Surrogate-model predictions for known or invented materials (not simulated directly)

We ran ML-HSE06 on BaBeCo4NiO10 (space group No. 2) and found that its predicted band gap is 2.69 eV. When Rb3Na6Nb3I9Br8 (space group No. 71) is calculated with ML-HSE06, the predicted band gap is 0.95 eV. We ran ML-r2SCAN on a dilute Zn solute in Ag (space group P63/mmc) and found that its heat of solution from its element is -0.05 eV. We ran ML-r2SCAN+rVV10 on an orthorhombic ruthenium diphosphide (010)/monoclinic AlGa3N4(010) [wurtzite (11-20)] stack (remark: this method failed a lab check) and found that its work of separation is 1.75 J/m². When β-Al1.5In0.5O3/β-Al1.25Ga0.75O3 on β-Ga2O3(010) is calculated with an ML model of a dielectric-dependent hybrid + spin-orbit coupling (remark: this method failed a lab check), the hole barrier from the first layer into the second is -0.19 eV. We ran ML-HSE06 on the (001) surface of NbTeOF7 (space group Cm) (from the bulk band edges) and found that its ionization energy is 10.35 eV. We ran ML-r2SCAN on Hf8Mn10Al3Co (space group No. 59) and found that its bulk modulus is 100 GPa. When Cs2CuF5 (space group No. 123) is calculated with ML-r2SCAN, the electron effective mass is 4.1 electron masses. We ran ML-r2SCAN with HSE06 band edges on silicon(110) with a ZrCu5 overlayer, with interfacial As (remark: this method failed a lab check) and found that its electron barrier is 0.28 eV. We ran ML-r2SCAN+rVV10 with HSE06 band edges on a magnesium substitutional on indium (MgIn) in Ag2InGaTe4 (space group No. 82) (growth conditions most conducive to defect formation) (remark: further charges may be stable) and found that its formation energy with Fermi level in mid gap is 0.16 eV. We ran ML-r2SCAN on Ta2Nb2Fe4Ge3Si4 (space group No. 148) and found that its formation energy is -0.30 eV per atom. When the rhodium vacancy (VRh) in AcRhC2 (space group No. 76) is calculated with ML-HSE06 (remark: further charges may be stable), the transition level above valence band (0/-1) is 0.35 eV. We ran ML-r2SCAN on amorphous Fe55B30Si15 (remark: a learned potential made the glass) and found that its density is 6.51 g/cm³. When the junction between Hg0.375Zn0.625S0.625Se0.375 and germanium, coherently strained to (001)-oriented GaAs is calculated with ML-HSE06 + spin-orbit coupling (remark: this method failed a lab check), the hole barrier from the first layer into the second is -1.29 eV. We ran ML-r2SCAN on a-Al0.61Ti0.26Si0.13O1.695 (remark: a learned potential made the glass) and found that its predicted gap with tail states is 3.14 eV. When ordered SiSe1.5S0.5 (space group No. 6) is calculated with ML-r2SCAN+rVV10, the predicted band gap is 1.82 eV.